Estimates, from a fitted model

For each compound: ML-estimated point of fusion [K]; ML-estimated thermal conductivity [W m⁻¹ K⁻¹]
I1 Se1 Sm1: 1546 1.34
Cu1 P4: 1013 6.1
Cs6CdTe3I18Br2: 792 0.306
B2 Ni1 O6 Sr2: 1716 3.15
K1 Nd1 O2 (R3̄m, #166): 2127 4.05
Br6 K2 Pd1: 686 0.78
As2 Bi1 Se6 Tl1: 775 0.51
AgK2S3Br: 738 0.67
Mg2O5W: 1851 4.29
Ag1 In1 Si1 Te7 Y2: 1180 0.55
Br3 Pd1 (Pmmn, #59): 493 2.05
Hf5 Si3: 2824 18.0
As1 Cs3 S4 (Pmn2₁, #31): 921 0.76
Al2 Cs1 F7: 935 2.55
Ba2 Ni1 Sn3 (P6̄2m, #189): 1218 5.6
Fe1 Mn2: 1535 13.6